Crystal  Theory  n-type barrier height [eV]
Re (0001) in contact with CaCO3 (10−14)  ML-r2SCAN+rVV10 with HSE06 band edges  3.45
Sr(001) on LaOBr(001) (matlockite structure)  ML-r2SCAN+rVV10 with HSE06 band edges  0.36
Cu3Au (111) in contact with corundum-type Al2O3 (0001)  ML-r2SCAN+rVV10 with HSE06 band edges  5.33
CuZn(110) on NaCl(110) (rock salt structure)  ML-r2SCAN+rVV10 with HSE06 band edges  2.98
Co (0001) in contact with BaF2 (111)  ML-r2SCAN+rVV10 with HSE06 band edges  3.29
Hf (0001) in contact with AlF3 (10−10)  ML-r2SCAN+rVV10 with HSE06 band edges  3.18
Fe(110) on HfO2(110) (polar orthorhombic hafnia structure)  ML-r2SCAN+rVV10 with HSE06 band edges  2.41
Nb (110) in contact with LiGaO2 (010)  ML-r2SCAN+rVV10 with HSE06 band edges  0.90
Pd(111) on CaWO4(112) (scheelite structure)  ML-r2SCAN+rVV10 with HSE06 band edges  2.00
Cd (0001) in contact with α-cristobalite-type SiO2 (111)  ML-r2SCAN+rVV10 with HSE06 band edges  4.55
Ru (0001) in contact with LaOBr (001)  ML-r2SCAN+rVV10 with HSE06 band edges  1.48
Pd (001) in contact with anatase-type TiO2 (101)  ML-r2SCAN+rVV10 with HSE06 band edges  0.43